# Output of a DFT surrogate for materials that may not exist (not simulated directly)

Task: estimate the ML-r²SCAN result for Hf6W3Ru2Re6Zn [R-3m, no. 166].
Answer: elastic shear modulus 92 GPa

Task: estimate the ML-r²SCAN result for Sr3Fe4Ni11 [Cmmm, no. 65].
Answer: compression modulus 106 GPa

Q: What does ML-r²SCAN+rVV10 with HSE06 band edges give for P-3m1 Ta2C(0001) on Fm-3m Na2S(111) (remark: this method failed a lab check)?
A: The n-type Schottky barrier height is 0.18 eV.

Task: estimate the ML-r²SCAN result for ZrTiSn2 [P4/nmm, no. 129].
Answer: ρ(300 K) 41.6 uOhm cm

Q: What does ML-r²SCAN+rVV10 with HSE06 band edges give for the TiO2(100) [P4_2/mnm]/orthorhombic AlGaN2(010) [wurtzite (10-10)] interface?
A: The valence band discontinuity ΔEv (positive if higher in the film) is -0.84 eV.

Q: What does ML-PBEsol give for trinickel silicide [Pnma, no. 62]?
A: The estimated band-gap energy is 0.00 eV.

Q: What does ML-r²SCAN with HSE06 band edges give for Gd on AlN(0001) (remark: this method failed a lab check; 4f levels left out)?
A: The n-type Schottky barrier height is 1.97 eV.

Task: estimate the ML-r²SCAN result for Y3TaO7 [P-1, no. 2].
Answer: ε(0) 29.1